Source of all values: a machine-learned model estimating the named method's output, not calculations or measurements. Some random noise has been added.

Result for a vacancy left by a missing O atom immediately neighbouring a single Cr atom replacing Zn in ZnO (P63mc), ML-estimated HSE06 level, pair binding energy (neutral charge states, negative if unbound): about 0.40 eV.
What does ML-estimated HSE06 give for the binding energy (energy released when two neutral defects form a neutral pair) of a single Bi atom replacing Si directly beside the V_Si defect in SiC (F-43m)? 2.2 eV.
For a complex of an extra Cu atom between lattice sites and one Cr atom in an interstitial position at nearest-neighbour separation in 4H-SiC, we find the ML-estimated HSE06 defect-pair binding energy (all species neutral, positive for attraction) to be 0.9 eV.
For ZnO (P63mc) with a single O interstitial sitting right next to N at a site normally held by O (remark: all defects neutral), we find the ML-estimated HSE06 defect-pair binding energy to be about 1.3 eV.
The ML-estimated HSE06 prediction for the pair binding strength (energy by which the neutral pair lies below its separate neutral constituents) of the nearest-neighbour pair of the Mn-on-Cu substitution and Mn at an interstitial site in Cu2O is about 2.77 eV.
